Surrogate-model predictions

We ran surrogate r2SCAN+rVV10 on a Co(0001)/Mg-terminated aluminium diboride-structured MgB2(0001) stack (remark: this method has passed no lab check, and failed one on pairs that react) and found that its work of separation is 3.2 J/m².
When bcc W(100)/cubic ScN(100) is calculated with surrogate r2SCAN+rVV10 (remark: this method failed a lab check: work of separation), the work of separation is 5.1 J/m².
We ran surrogate r2SCAN+rVV10 on hexagonal TaSi2(0001)/tetragonal Ti5Se4(110) and found that its work of separation is 1.8 J/m².
We ran surrogate r2SCAN+rVV10 on trigonal ZrTe2(0001)/C15 ScNi2(111) and found that its work of separation is 1.6 J/m².
When tetragonal Y2BiO2(101)/hexagonal Co(0001) is calculated with surrogate r2SCAN+rVV10, the work of separation is 1.7 J/m².
We ran surrogate r2SCAN+rVV10 on Pnma SrRuO3(100) on Pnma YScO3(001) (remark: this method failed a lab check: work of separation) and found that its work of separation is 3.3 J/m².
We ran surrogate r2SCAN+rVV10 on hexagonal ScTe(10-10)/α-GaGeTe(0001) (remark: this method failed a lab check: work of separation) and found that its work of separation is 0.2 J/m².
We ran surrogate r2SCAN+rVV10 on pyrite-type PdSb2(100)/cubic CaO(100) (remark: this method failed a lab check: work of separation) and found that its work of separation is 0.5 J/m².
We ran surrogate r2SCAN+rVV10 on a Cu(111)/Sc-terminated aluminium diboride-structured ScB2(11−21) stack (remark: this method has passed no lab check, and failed one on pairs that react) and found that its work of separation is 2.4 J/m².
When hexagonal Ti5Si3(10-10)/orthorhombic Ni2Ge(100) is calculated with surrogate r2SCAN+rVV10, the work of separation is 3.9 J/m².
We ran surrogate r2SCAN+rVV10 on a CoAl(110)/Y-terminated aluminium diboride-structured YB2(11−21) stack (remark: this method has passed no lab check, and failed one on pairs that react) and found that its work of separation is 1.9 J/m².
When Pnma PdSi(101) on Pmmn Cu3Al(001) is calculated with surrogate r2SCAN+rVV10, the work of separation is 2.9 J/m².
We ran surrogate r2SCAN+rVV10 on Al(111) on SrO-ended SrTiO3(001) (cubic perovskite structure) (remark: this method failed a lab check: a work of adhesion's change between two substrates) and found that its work of separation is 1.1 J/m².
We ran surrogate r2SCAN+rVV10 on P63/mmc Zr(10-10) on P63/mmc Os(0001) and found that its work of separation is 5.1 J/m².
We ran surrogate r2SCAN+rVV10 on orthorhombic ZrPtGe(100)/tetragonal NbPd3(001) and found that its work of separation is 4.1 J/m².
When P-3m1 PtSe2(0001) on Fm-3m NdTe(100) is calculated with surrogate r2SCAN+rVV10, the work of separation is 0.9 J/m².